Predictions of a model fitted to DFT for real and hypothetical materials (not simulated directly).

formula & symmetry & theory & average electron effective mass [mₑ] \\
\hline
Mo2InLaO8 & P-3m1, trigonal & ML-r2SCAN+U & 1.94 \\
NbVLi2S4 & P-6m2, hexagonal & ML-r²SCAN & 1.60 \\
Ag2TlCsCl4 & I222, orthorhombic & ML-r2SCAN+rVV10 & 0.98 \\
ZrLiSi2O6 & C2/c, monoclinic & ML-r2SCAN+U & 7.4 \\
Mg15GeSe8S8 & Fmm2 & ML-r²SCAN & 0.56 \\
NbTiAuCaO6 & R3, rhombohedral & ML-r²SCAN & 1.16 \\
C11H19N3O3 & P1, triclinic & ML-r2SCAN+rVV10 & 7.0 \\
NbCdO3F & P21/m, monoclinic & ML-r²SCAN & 1.89 \\
IrSn2Cu2La7S15 & P-1, triclinic & ML-r²SCAN & 2.20 \\
TaIrGaO6 & P42nm, tetragonal & ML-r2SCAN+U & 4.8 \\
GaBiO3 & Pnma, orthorhombic & ML-r²SCAN & 0.57 \\
SnRbCl2F & P21/m, monoclinic & ML-r2SCAN+rVV10 & 0.79 \\
Bi3Tl8Lu4LaO16 & P-1, triclinic & ML-r2SCAN+rVV10 & 0.49 \\
Hg2La2O5 & P42/m, tetragonal & ML-r²SCAN & 0.82 \\
Sc2RbFrTe4 & R3c, rhombohedral & ML-r2SCAN+rVV10 & 0.91 \\
ZnK3CsSb2 & P63/mmc, hexagonal & ML-r2SCAN+rVV10 & 0.266 \\